Learned estimates of DFT results for possibly hypothetical materials

Fe(110) bonded to Sr-ended SrHfO₃(010)
functional: ML-r2SCAN+rVV10 with HSE06 band edges
ΦBn: 1.94 eV

GeP [No. 36]
functional: ML-r2SCAN+rVV10
conduction-band effective mass: 0.35 m_e

intermetallic SrZn₂PdAu [No. 107]
functional: ML-r2SCAN meta-GGA
Drude plasma energy ħΩ_p: 5.58 eV

Au₂Ga₂Se₃S [No. 5], (20-1) slab
functional: ML-r2SCAN+rVV10
surface energy γ: 0.46 J m-2

a-Si₀.₆Al₀.₄O₁.₁N₀.₄₇ on GaN
functional: ML-r2SCAN with hybrid band edges
remark: a learned potential made the glass; this method failed a lab check
ΔEc (Si₀.₆Al₀.₄O₁.₁N₀.₄₇ relative to GaN): 3.10 eV

SnC2NH8I3 [P21/c]
functional: ML-r2SCAN meta-GGA
estimated band gap: 2.37 eV

R3m BaTiO₃(11-20)/P4/ncc Sr₃SiO₅(101) junction
functional: ML-r2SCAN+rVV10
remark: this method failed a lab check
W_sep: 1.78 J m-2

35.1Bi₂O₃-64.9TeO₂ glass (mol%)
functional: ML-r2SCAN+rVV10
remark: a learned potential made the glass
density (d): 7.14 g/cm^3

intermetallic HoAgAuZn₂ [No. 44]
functional: ML-r2SCAN meta-GGA
E_f: -0.41 eV/atom

Co₂Si/N-terminated diamond(110) stack
functional: ML-r2SCAN meta-GGA
energy per unit interface area: 5.07 J m-2

Na4(BH4)(CH2)3 [I-43m]
functional: ML-r2SCAN meta-GGA
ε(0): 5.76

intermetallic Pd₂Al [No. 139], (100) slab
functional: ML-r2SCAN meta-GGA
work function Φ: 4.50 eV

glassy Ag₂₂Ga₇₈
functional: ML-r2SCAN+rVV10
remark: a learned potential made the glass
Young's modulus: 60 GPa

Hf5SnSb2 [I4/mcm]
functional: ML-HSE06 hybrid DFT
estimated band gap: 0.00 eV

amorphous As37Ge9Te40S14
functional: ML-r2SCAN+rVV10
remark: a learned potential made the glass
ΔEf: 0.05 eV/atom

Sr₃CaPb₂ScO₁₀ [No. 123]
functional: ML-r2SCAN meta-GGA
shear modulus G: 64 GPa